Estimates for ideal, clean interfaces

bcc Cr (100)/B1 CdO (100) interface | surrogate r²SCAN+rVV10 (remark: this method failed a lab check: work of separation) | ideal work of separation 2 J/m²
cubic LaRh₂ (111)/TiAl3-type NbGa₃ (101) interface | surrogate r²SCAN+rVV10 | ideal work of separation 3 J/m²
rhombohedral KSmS₂ (0001)/hexagonal InN (0001)B interface | surrogate r²SCAN+rVV10 | ideal work of separation 1 J/m²
hexagonal Ba₄Ta₂O₉ (0001)/hexagonal MoS₂ (0001) interface | surrogate r²SCAN+rVV10 | ideal work of separation 0.3 J/m²
P63/mmc Ti(0001) on P-3m1 CaMg2N2(0001) | surrogate r²SCAN+rVV10 (remark: this method failed a lab check: work of separation) | ideal work of separation 1.7 J/m²
hexagonal Ta₅N₆ (0001)/rhombohedral SnSb₂Te₄ (0001) interface | surrogate r²SCAN+rVV10 (remark: this method failed a lab check: work of separation) | ideal work of separation 1.9 J/m²
hexagonal Ru (101̄0)/CdI2-type PdTe₂ (0001) interface | surrogate r²SCAN+rVV10 | ideal work of separation 2.6 J/m²
hexagonal NbSi₂ (101̄0)/hexagonal Ho (0001) interface | surrogate r²SCAN+rVV10 | ideal work of separation 3.5 J/m²
hexagonal Co (0001)/NaCl-type NaI (100) interface | surrogate r²SCAN+rVV10 (remark: this method failed a lab check: work of separation) | ideal work of separation 0.6 J/m²
tetragonal FeF₂ (001)/tetragonal HgCdTe₂ (001) [zincblende (100)] interface | surrogate r²SCAN+rVV10 | ideal work of separation 0.5 J/m²
cubic LaCd (100)/cubic CaTe (100) interface | surrogate r²SCAN+rVV10 (remark: this method failed a lab check: work of separation) | ideal work of separation 0.9 J/m²
orthorhombic Cu₂SnTe₃ (121)/hexagonal WSe₂ (0001) interface | surrogate r²SCAN+rVV10 (remark: this method failed a lab check: work of separation) | ideal work of separation 0.3 J/m²
monoclinic CuAl (112̄)/trigonal CaCd₂Sb₂ (011̄1) interface | surrogate r²SCAN+rVV10 (remark: this method failed a lab check: work of separation) | ideal work of separation 1.3 J/m²
CsCl-type TiTc (100)/tetragonal BaTiO₃ (100) interface | surrogate r²SCAN+rVV10 (remark: this method failed a lab check: work of separation) | ideal work of separation 2.6 J/m²
CrSi2-type TaGe₂ (0001)/L12 Ni₃Si (100) interface | surrogate r²SCAN+rVV10 | ideal work of separation 4.6 J/m²
hexagonal SrAg₅ (101̄0)/cubic ScSb (100) interface | surrogate r²SCAN+rVV10 | ideal work of separation 1.2 J/m²